{"formula": "Sr₆MgZn₆Ag₄Au₇", "sg": "P4/mmm", "xc": "ML-r²SCAN", "interband ε2 (1.25 eV)": 22.7}
{"formula": "Ba₂Ag₃InGa₅", "sg": "R3m", "xc": "ML-r²SCAN", "interband ε2 (1 eV)": 30.8}
{"formula": "VZn₂Ga", "sg": "P4/mmm", "xc": "ML-r²SCAN", "interband ε2 (3 eV)": 14.6}
{"formula": "La₄NiSn₈", "sg": "Pmm2", "xc": "ML-r²SCAN+rVV10", "reflectance (550 nm) [%]": 49.6}
{"formula": "KNdCdTe₃", "sg": "Cmcm", "xc": "ML-r²SCAN+rVV10", "electron density of states mass [m_e]": 0.95}
{"formula": "Ba₂BiSbTe₂", "sg": "P4̄m2", "xc": "ML-r²SCAN+rVV10", "elastic constant (C13) [GPa]": 22}
{"formula": "Rh₅Sn₃P", "sg": "P6₃/mcm", "xc": "ML-r²SCAN", "sunlight absorbed by an opaque piece [%]": 46.7}
{"formula": "amorphous Ga₃₀Ge₄₃As₂₇ (at.%)", "xc": "ML-r²SCAN+rVV10", "remark": "a learned potential made the glass", "mean coordination": 4.3}